These calculated values have been blurred a little, so none is exact

At the approximate HSE level, Cl on Te's site next to Cl on Te's site in zinc-blende CdTe (F-43m) (remark: the host may rearrange around Cl_Te–Cl_Te(0)) shows a transition level (0/2+) below Ec of -0.08 eV.

At the approximate HSE level, the Ca-Ga pair (Ca_Al–Ga_Al) in w-AlN shows an acceptor level (-/0) below Ec of 4.81 eV.

According to approximate HSE, the Li-Sn pair (Li_Ga–Sn_Ga) in β-Ga2O3 has an acceptor level (-/0) below Ec of 3.19 eV.

According to approximate HSE, the Mg-C pair (Mg_C–C_i) in cubic diamond (C) has a double acceptor level (2-/-) below Ec of 0.3 eV.

According to approximate HSE, the In-S pair (In_Ge–S_Ge) in diamond-cubic Ge (Fd-3m) (remark: a level of In_Ge–S_Ge(-1) may be missing) has an acceptor level (-/0) below Ec of -0.06 eV.

According to approximate HSE, S on P's site next to Te on P's site in zinc-blende GaP (F-43m) (remark: the host may rearrange around S_P–Te_P(0)) has a transition level (0/2+) below Ec of 0.38 eV.

At the approximate HSE level, the N-Nb pair (N_O–Nb_Zr) in monoclinic ZrO2 (P21/c) (remark: N_O–Nb_Zr(+5) may not be converged) shows a transition level (3+/5+) below Ec of 3.93 eV.

According to approximate HSE, Ga on Mg's site next to N on O's site in MgO (Fm-3m) has a double donor level (+/2+) below Ec of 6.01 eV.

According to approximate HSE, an Ag dopant on a Zn site (Ag_Zn) in zinc blende ZnS (F-43m) has an acceptor level (-/0) below Ec of 2.68 eV.

At the approximate HSE level, an Al dopant on a Si site (Al_Si) in beta-Si3N4 (P63/m) shows an acceptor level (-/0) below Ec of 4.89 eV.

At the approximate HSE level, the Mg-N pair (Mg_Sc–N_O) in bixbyite Sc2O3 shows a donor level (0/+) below Ec of 3.58 eV.

At the approximate HSE level, the Si-O pair (Si_La–O_i) in A-type La2O3 shows a double donor level (+/2+) below Ec of 4.05 eV.